{"formula": "SrScAgSe2S", "sg": "Cmcm", "case": "at 300 K", "xc": "ML-DFT-r2SCAN", "100 × τ_4ph⁻¹/τ_total⁻¹ for heat-carrying modes": 12.8}
{"formula": "Pd6AgMo", "sg": "C2/m", "xc": "ML-DFT-r2SCAN", "second-order elastic constant C66 [GPa]": 93.2}
{"formula": "Ir2Cu3Al5", "sg": "Ibam", "xc": "ML-DFT-r2SCAN", "width of the hyperbolic frequency range [eV]": 0.000}
{"formula": "C14H15Cl2CoN3", "sg": "P-1", "xc": "ML-r²SCAN+rVV10 shifted to the HSE06 gap", "optical birefringence (λ → ∞)": 0.196}
{"formula": "HfBe2", "sg": "I4/mmm", "xc": "ML-DFT-r2SCAN", "⟨ε2^inter⟩ (800–2500 nm)": 29.0}
{"formula": "Cs2PbCl2F4", "sg": "I4/mmm", "xc": "ML-r²SCAN+rVV10 shifted to the HSE06 gap", "Abbe number (νd)": 33.2}
{"formula": "Tm2Te2Se(10-11) surface", "sg": "R-3m", "case": "from the bulk band edges", "xc": "ML-r²SCAN+rVV10", "remark": "4f levels left out", "conduction band minimum below the vacuum level [eV]": 4.37}
{"formula": "LiFe(SeO4)2", "sg": "C2/m", "xc": "ML-r²SCAN+U", "vibrational contribution to the free energy at 298 K [meV/atom]": 47}
{"formula": "MgRh6Ge3Si", "sg": "P-6m2", "xc": "ML-DFT-r2SCAN", "second-order elastic constant C33 [GPa]": 260}
{"formula": "LiMgFeGe", "sg": "P-3m1", "xc": "ML-DFT-r2SCAN", "imaginary part of the interband dielectric function at 0.75 eV": 21.9}
{"formula": "Mg2Zn", "sg": "P-62m", "xc": "ML-DFT-r2SCAN", "imaginary part of the interband dielectric function at 0.75 eV": 78}
{"formula": "K2Li2Mn3F10", "sg": "Cmc2_1", "xc": "ML-r²SCAN+U+rVV10", "magnetization [T]": 0.003}